A fitted model's guesses for possibly hypothetical materials

ML-DFT-r2SCAN gives an ErSi contact on CdS (10-10) an interfacial energy of -1.25 J m⁻². ML-r2SCAN with HSE06 band edges gives O on P's site in YP5 in P21/m (remark: further charges may be stable) a (0/+) CTL above the VBM of 0.60 eV. ML-r2SCAN+rVV10 predicts that the (103) surface of ZnSiSb2 in I-42d has a γ_surf of 0.82 J m⁻². ML-DFT-r2SCAN gives the Ba5LuBiPd (1 0 0) surface in Amm2, orthorhombic an electron work function of 2.30 eV. ML-r2SCAN+U predicts that the interchange of one Ru atom and one Ba atom in Ba2Cu2RuO6 in P-1, triclinic (charge: 0) has a formation energy of a close antisite pair of 4.11 eV. ML-DFT-r2SCAN gives the (21-31) surface of Eu3Pd2 in R-3 an electron work function of 2.73 eV. ML-r2SCAN+rVV10 with HSE06 band edges gives P-4m2 AlInAs2(100) [zincblende (110)] on F-43m InP(110), fit 2 a VBO (AlInAs2 − InP) of 0.30 eV. ML-r2SCAN+rVV10 predicts that the Rb2NaLiS2 (1 0 0) surface in Ibam, orthorhombic has an ionization potential of 3.28 eV.